Machine-learned estimates follow: all values approximate what the named method would give, and none is a calculation or measurement. Some random noise has been added.

Surrogate HSE06 binding energy of the complex (neutral pair from neutral constituents, isolated defects minus complex) for the Hf–Nb complex (Hf_Ge–Nb_Ge) in germanium: about 1.87 eV.
For the work of separation after relaxation of the Au(111)/scheelite-type BaWO4(001) stack with 2/3 ML of S between the layers (remark: not checked against measurements), surrogate r2SCAN yields 0.1 J m⁻².
For the interfacial segregation energy for the Sn_Si substitutional defect located at the Si(100)/LaZn boundary (remark: an idealized interface), the surrogate r2SCAN value is -1.0 eV.
When C on Ge's site next to Mg on Ge's site in diamond-cubic Ge (Fd-3m) is treated with surrogate HSE06, the binding energy (positive if they attract) (between neutral defects) is 1.32 eV.
For hydrogen incorporated on the nitrogen sublattice adjacent to an interstitial chlorine atom in 2H-aluminum nitride, we find the surrogate HSE06 binding energy (positive if they attract) (between neutral defects) to be 5.2 eV.
The surrogate r2SCAN result for the relaxed adhesion energy (work per area to split the interface, minimized over which surface keeps the impurity) of an interface holding Cl at an areal density of 8.4 nm^-2 between Ni(111) and rock salt-type VN(110) (remark: not checked against measurements) is about 0.44 J m⁻².
